{"compound": "trigonal Si3N4(10-10)/β-BaCu4S3(011) interface", "method": "ML-r²SCAN+rVV10", "remark": "this method failed a lab check", "interfacial work of separation [J/m2]": 1.7}
{"compound": "tetragonal CuGaHg2Se4", "space_group": "I-4, tetragonal", "method": "ML-r²SCAN", "incompressibility [GPa]": 59}
{"compound": "tetragonal CoSrW", "space_group": "P42/mmc, tetragonal", "system": "(211)-oriented surface", "method": "ML-r²SCAN", "γ_surf [J/m2]": 1.0}
{"compound": "tetragonal Ni2Pt5S8", "space_group": "P-4, tetragonal", "method": "ML-HSE06", "estimated band gap [eV]": 1.1}
{"compound": "a-HfO2 with an AuSi overlayer", "method": "ML-r²SCAN", "remark": "a learned potential made the glass", "rigid work of separation [J/m2]": 1.7}
{"compound": "orthorhombic potassium phosphinate", "space_group": "Pnma, orthorhombic", "system": "(100)-oriented surface, from the bulk band edges", "method": "ML-r²SCAN", "ionization energy [eV]": 5.9}
{"compound": "BaCa2Ge2", "space_group": "P21/m", "method": "ML-r²SCAN", "estimated band gap [eV]": 0.0}
{"compound": "hexagonal BTaTi", "space_group": "P63/mmc, hexagonal", "method": "ML-r²SCAN", "modulus of rigidity [GPa]": 144}
{"compound": "PtCoO2 contact to 6H-SiC(0001)", "method": "ML-r²SCAN", "γ_int [J/m2]": -3.9}
{"compound": "tetragonal AlCrO6Sb", "space_group": "P42nm, tetragonal", "method": "ML-HSE06", "clamped-ion dielectric permittivity ε(∞)": 5.0}
{"compound": "triclinic potassium orthostannate", "space_group": "P-1, triclinic", "system": "(1-20)-oriented surface", "method": "ML-r²SCAN", "ionization energy [eV]": 3.5}
{"compound": "cubic Mo4O27Tc6", "space_group": "P-43m, cubic", "method": "ML-HSE06", "estimated band gap [eV]": 0.5}
{"compound": "ScIn2N3", "space_group": "Cm", "system": "(100) surface", "method": "ML-r²SCAN", "γ_surf [J/m2]": 1.4}
{"compound": "hexagonal FeSi3Te11Y3", "space_group": "P-62c, hexagonal", "method": "ML-HSE06+D3", "static k value": 14}
{"compound": "cubic H8Li6Ni", "space_group": "Fm-3m, cubic", "method": "ML-HSE06", "estimated band gap [eV]": 0.6}
{"compound": "interface of Si0.15625Ge0.8125Sn0.03125 with AlxGa1−xAs (x = 0.625) on a (001) AlAs0.875P0.125 substrate", "method": "ML-HSE06 + SOC", "remark": "this method failed a lab check", "electron barrier from Si0.15625Ge0.8125Sn0.03125 into Al0.625Ga0.375As [eV]": 0.2}